Machine-learning estimates, not calculations

{"formula": "hexagonal Nb₅N₆(0001)/hexagonal HfB₂(0001) junction", "xc": "ML-r²SCAN+rVV10", "work of separation W_sep [J/m^2]": 3.21}
{"formula": "hexagonal Hf₅Al₃N(101̄0)/orthorhombic YSi(010) junction", "xc": "ML-r²SCAN+rVV10", "work of separation W_sep [J/m^2]": 1.94}
{"formula": "rock-salt NbN(100)/tetragonal NdOBr(001) junction", "xc": "ML-r²SCAN+rVV10", "remark": "this method failed a lab check: work of separation", "work of separation W_sep [J/m^2]": 0.45}
{"formula": "Sr(001) deposited on anti-anatase-structured Mo₂N(101)", "xc": "ML-r²SCAN+rVV10", "remark": "this method has passed no lab check, and failed one on pairs that react", "work of separation W_sep [J/m^2]": 2.37}
{"formula": "NaCl-type LiI(110)/rhombohedral RbLuSe₂(101̄4) junction", "xc": "ML-r²SCAN+rVV10", "work of separation W_sep [J/m^2]": 0.45}
{"formula": "FeB-type TiB(101)/cubic Laves phase PrMg₂(111) junction", "xc": "ML-r²SCAN+rVV10", "work of separation W_sep [J/m^2]": 2.85}
{"formula": "cubic Xe(111)/rhombohedral NaInS₂(101̄4) junction", "xc": "ML-r²SCAN+rVV10", "work of separation W_sep [J/m^2]": 0.18}
{"formula": "P-3m1 Ta2C(01-11) on P4/mbm Nb3B2(110)", "xc": "ML-r²SCAN+rVV10", "work of separation W_sep [J/m^2]": 4.33}